Calculated results with some random noise added

* bulk 2H-WSe2, nearest-neighbor pair of a Se vacancy and a N atom occupying a Se site: approximate HSE06 complex binding energy with E_F at the valence band's top 1.13 eV
* α-Al2O3, nearest-neighbor pair of interstitial hydrogen and titanium in place of one aluminum atom: approximate HSE06 binding energy of the -1 complex 1.44 eV
* wurtzite GaN (P63mc), nearest-neighbour configuration of C at a site normally held by Ga and C occupying one Ga site: approximate HSE06 pair binding energy for a Fermi level at mid-gap 0.83 eV
* silicon, nearest-neighbour configuration of B at a site normally held by Si and the Fe interstitial: approximate HSE06 binding energy for E_F pinned at the valence band's top 0.66 eV